However they are worded, all statements below give machine-learned estimates of the named method's results, not calculations or measurements. Some random noise has been added.

The surrogate r2SCAN+rVV10 relaxed work of separation for a layer of Sc(0001) on a substrate of B-ended ZrB2(0001) (aluminium diboride type) with N at 4.9 atoms per nm² sandwiched between them (remark: this method has passed no lab check, and failed one on pairs that react) is 5.4 J m-2.
With surrogate DFT-HSE06, the pair binding energy (energy released on pairing) for neutral defects for the B_Ge–Sb_Ge center in diamond-cubic Ge (No. 227) is 1.3 eV.
For the interfacial dopant segregation energy of As on the Si sublattice sitting between the Li film and the Si(111) surface (remark: an idealized interface), surrogate DFT-r2SCAN yields -0.8 eV.
At the surrogate DFT-HSE06 level, the binding energy of the complex (neutral pair from neutral constituents, positive if bound) for H on O's site next to Ti on Si's site in HfSiO4 (I41/amd) is 0.3 eV.
Next is Al(001) on TaSi2(11-21) (C40 type) with F at an areal density of 3.5 nm^-2 trapped beneath the film (remark: not checked against measurements), where surrogate DFT-r2SCAN puts the relaxed adhesion energy (work per area to split the interface, minimized over which surface keeps the impurity) at about 1.5 J m-2.
With exchange and correlation described by surrogate DFT-HSE06, the binding energy (positive if they attract) (between neutral defects) for the complex formed by O at a substitutional site and vanadium at a substitutional site in α-Ge is 2.24 eV.
Applied to the LaGe (relaxed from COD 7222537)/Ge(110) heterointerface hosting the O_i defect (remark: an idealized interface), surrogate DFT-r2SCAN gives the interfacial segregation energy as about -3.8 eV.
With the surrogate r2SCAN+rVV10 functional, the relaxed work of separation (cost per unit area of detaching the film, with the impurity on the more favourable face) for a film of Sn(100) on Li2O(111) (antifluorite type) with an amount of F equivalent to 1/3 ML at the interface (remark: this method failed a lab check: a work of adhesion's change between two substrates) works out to 0.5 J m-2.
Within surrogate DFT-HSE06, the binding energy for neutral pair from neutral constituents (positive = bound) for a complex of an Au substitutional on B and interstitial Cu (Au_B–Cu_i) in boron nitride (F-43m, no. 216) comes to 4.57 eV.
In the surrogate r2SCAN+rVV10 description of In(101) on Ni2Si(210) (Co2Si type) with Cl at a coverage of 1.25 ML between them (remark: this method has passed no lab check, and failed one on pairs that react), the work of adhesion (energy per area to part the interface into relaxed surfaces, leaving the impurity where the energy is lower) is about 0.7 J m-2.
When C on Be's site next to Mg on Be's site in wurtzite BeO (P63mc) is treated with surrogate DFT-HSE06, the pair binding energy (> 0 is attractive) for neutral defects is 1.1 eV.
The relaxed work of separation (cost per unit area of detaching the film, with the impurity on the more favourable face) for Al(111) deposited over a sheet density of 5.7e14 B atoms per cm² on Si3N4(10-10) (β-silicon nitride structure) (remark: not checked against measurements), according to surrogate DFT-r2SCAN, is 2.5 J m-2.
Surrogate DFT-r2SCAN predicts the segregation energy (final minus initial energy as the dopant leaves the semiconductor interior for the best interface site) for the Pt interstitial at the boundary between SiGe(110) and a film of TiAl (L10) (remark: an idealized interface) to be -2.54 eV.
In the case of Ba on La's site next to interstitial B in rhombohedral LaAlO3 (R-3c), the binding energy E_b (neutral pair from neutral constituents, positive = bound) from surrogate DFT-HSE06 is 5.16 eV.
[surrogate DFT-r2SCAN] The interfacial dopant segregation energy for Cu at an interstitial site at the buried interface of Sc-covered SiGe(001) (remark: an idealized interface) is -1.0 eV.
Applied to the Cu$_{i}$–Se$_{As}$ complex in zinc-blende AlAs (F$\bar{4}$3m), surrogate DFT-HSE06 gives the binding energy (positive if they attract) (between neutral defects) as 0.5 eV.
The surrogate DFT-HSE06 prediction for the stepwise interstitial binding energy of the defect in elemental silicon-I made by adding Au at an interstitial site to a complex of one vacancy and one N on adjoining lattice sites (remark: all defects neutral) is 5.3 eV.
